Task: estimate the ML-r²SCAN result for V3Se in I-42m (remark: without LO-TO splitting).
Answer: maximum zone-center phonon frequency (no LO-TO splitting) 362 cm-1

Q: What does ML-r²SCAN give for ZnBeSe2 in #6 (remark: without LO-TO splitting)?
A: The maximum zone-center phonon frequency (no LO-TO splitting) is 526 cm-1.

Task: estimate the ML-r²SCAN result for C15H20N2O3 in #9 (remark: without LO-TO splitting).
Answer: maximum zone-center phonon frequency (no LO-TO splitting) 3226 cm-1

Q: What does ML-r²SCAN+rVV10 give for LaAu3(CN)6·3H2O in #193 (remark: without LO-TO splitting)?
A: The maximum zone-center phonon frequency (no LO-TO splitting) is 3596 cm-1.

Task: estimate the ML-r²SCAN+U result for Zn2CrF6 in P21/c (remark: without LO-TO splitting).
Answer: maximum zone-center phonon frequency (no LO-TO splitting) 526 cm-1

Q: What does ML-r²SCAN give for CaZnCd8Te8Se2 in Cmc21 (remark: without LO-TO splitting)?
A: The maximum zone-center phonon frequency (no LO-TO splitting) is 227 cm-1.

Task: estimate the ML-r²SCAN+rVV10 result for Sr6TeSe5 in C2/m (remark: without LO-TO splitting).
Answer: maximum zone-center phonon frequency (no LO-TO splitting) 172 cm-1

Task: estimate the ML-r²SCAN result for Ac3NiAlS7 in #173 (remark: without LO-TO splitting).
Answer: maximum zone-center phonon frequency (no LO-TO splitting) 462 cm-1